Wherever a method is named below, the value is a machine-learned estimate of what it would give, not a calculation or measurement. Some random noise has been added.

What does ML-HSE06 give for the pair binding energy of an adsorbed vanadium atom in the first coordination shell of the Mo adatom in monolayer MoSe2 (remark: all defects neutral)? 2.1 eV.
For the 1NN complex of one Au atom in place of a host Ge atom with the Fe interstitial in SiGe, ordered as zinc blende (the real alloy is random), the defect-pair binding energy (all species neutral, positive for attraction) expected from ML-HSE06 is 1.36 eV.
Entry for the Ni(001)-on-MgGa2O4(001) (spinel structure) interface carrying 10.8 B atoms per square nanometre (remark: not checked against measurements): ML-r2SCAN relaxed film-substrate work of separation = 1.4 J/m².
ML-HSE06 predicts the interstitial-to-cluster binding energy for one F atom in an interstitial position trapped by a cluster of three As substituted next to a vacancy in Ge (Fd-3m) (remark: all defects neutral) to be 2.03 eV.
The neutral-pair binding energy that ML-HSE06 assigns to an interstitial Hf atom next to Ru at a site normally held by Ge in Ge (Fd-3m) is 2.1 eV.
For the defect binding energy (pair and separate parts all uncharged, positive means bound) of the first-neighbour pair formed by Cr at a site normally held by In and a single C atom replacing In in InGaAs2, ML-HSE06 yields 0.3 eV.
